Estimates, from a fitted model

For each compound: ML-estimated band gap [eV]; ML-estimated compression modulus [gigapascals]; ML-estimated thermal conductivity [W/m·K]; ML-estimated Debye temperature [kelvin]
BaCoSe2 | 0.9 42 1.22 219
Ho4O7Sn (Pc) | 3.7 130 1.94 362
Ba2ZnGe2O6.94S0.06 (P-421m) | 4.9 90 2.27 352
La2VNi0.92Mg0.08O6 | 0.51 150 2.26 419
Ho2O7SiZn2 | 5.1 150 2.53 443
Ba0.9Ca0.1LiSb | 1.1 32 1.42 228
CoCs2O2 | 2.4 29 1.10 166
Cd0.96Be0.04As2 | 1.1 46 1.85 218